# ML estimates for real and hypothetical materials (not first-principles results)

When La4YMg5 (space group P4/mmm) is calculated with ML-DFT-r2SCAN, the permittivity at 633 nm (ε1) is -6.4.

When Hf7TiSi2Ge6 (space group Fm-3m) is calculated with ML-DFT-r2SCAN, the daylight through a 10 nm film is 24.3 %.

When Zn3CdSeS3 (space group C2/m) is calculated with ML-r2SCAN+rVV10, the Debye temperature is 286 K.

When K2Li4VSbS8 (space group P-4m2) is calculated with ML-r2SCAN+rVV10, the volume is 23.4 Å³/atom.

We ran ML-r2SCAN+U on BaCuPdO4 (space group Imma) and found that its distance to the next valence band of its spin is 0.088 eV.

When Co3Bi4O6F6 (space group R3) is calculated with ML-r2SCAN+U shifted to the HSE06 gap, the refractive index at 589 nm (along c) is 2.08.

When LaCo2B2As (space group I4/mmm) is calculated with ML-DFT-r2SCAN, the elastic constant (C66) is 123.3 GPa.

When HfSb4 (space group P4/mcc) is calculated with ML-DFT-HSE06, the density is 7.86 g/cm³.

We ran ML-DFT-r2SCAN on YSe (space group P6_3/mmc) and found that its absorption of a small sphere in water (400 to 700 nm) is 40.7 μm²/μm³.

We ran ML-DFT-r2SCAN on ScTaO4(21-1) (space group P2/c) and found that its filled surface states above valence top is 0.396 eV.

When Rb2MnCl5 (space group I4mm) is calculated with ML-r2SCAN+U+rVV10, the Curie Weiss temperature is 28 K.

We ran ML-r2SCAN+U on TaMn2SbMo9O21 (space group P2_1/m) and found that its lead of parallel spins over the best other order is -92 meV per magnetic atom.

We ran ML-r2SCAN+rVV10 on Ca12Bi4C3S (space group Im-3m) and found that its volume is 26.2 Å³/atom.

When Ba3La2Tl2Ti3O15 (space group Cmmm) is calculated with ML-DFT-HSE06, the electronic polarisability is 49.6 Å³ per formula unit.

We ran ML-DFT-r2SCAN on Co2NbSn (space group Fm-3m) and found that its states at the Fermi level is 0.346 per eV per atom.

We ran ML-r2SCAN+U on Ba2FeGe2O7 (space group P2_12_12) and found that its highest longitudinal phonon frequency at gamma is 844 cm-1.

When YSiThAg (space group P4mm) is calculated with ML-DFT-r2SCAN, the sunlight absorbed by an opaque piece is 45.7 %.

We ran ML-DFT-r2SCAN on RhPt6Sn (space group P4/mmm) and found that its states at Fermi level with spin-orbit coupling is 1.02 per eV per atom.

We ran ML-r2SCAN with spin–orbit coupling on AgMoO2(AsO4) (space group P2_1/c) and found that its conduction spin splitting coefficient α is 0.0000 eV Å.

We ran ML-r2SCAN+U on MnTe2Pb3O10 (space group Cmme) and found that its lead of parallel spins over the best other order is -5 meV per magnetic atom.

When ordered Mg0.25Zn0.75Te (space group Amm2) is calculated with ML-r2SCAN+rVV10 and r2SCAN, the mean longitudinal polar phonon is 26.6 meV.

We ran ML-DFT-HSE06 on NaTl2WF6 (space group C2/m) and found that its estimated least direct gap is 1.82 eV.

We ran ML-r2SCAN with spin–orbit coupling on C13H6F5ZrO2 (space group P-1) and found that its r2SCAN gap with the coupling is 2.23 eV.

We ran ML-r2SCAN+rVV10 and r2SCAN on Al3Bi4SbSe3S9 (space group P-1) and found that its hole polaron mass is 2.14 m_e.

When Si4Pt2Zn5 (space group Imma) is calculated with ML-DFT-r2SCAN, the lowest plasmon is 16.8 eV.

We ran ML-r2SCAN+rVV10 and r2SCAN on YB7O10 (space group P1) and found that its largest thickness coupling k2 is 5.66 %.

We ran ML-DFT-r2SCAN on AcMg2Ni2Ge2 (space group Amm2) and found that its Young's modulus is 109 GPa.

When Sr6Ir2Ag (space group P-31m) is calculated with ML-DFT-r2SCAN, the daylight through a 10 nm film is 42.9 %.

We ran ML-DFT-r2SCAN on a neutral copper monovacancy (V_Cu) in Ir2Cu9Zn (space group P4/mmm) (Cu-rich) and found that its unrelaxed formation energy is 1.11 eV.

When Pnma HfSi(210) on P4/nmm PaAs2(001) is calculated with ML-r2SCAN+rVV10, the contact potential is -0.41 eV.

When Al4Cd5Au6O20 (space group Pc) is calculated with ML-DFT-r2SCAN, the hydrostatic bulk modulus is 121 GPa.

We ran ML-DFT-r2SCAN on NbNiGa (space group P-31m) and found that its least unscreened plasma energy over polarisations is 2.48 eV.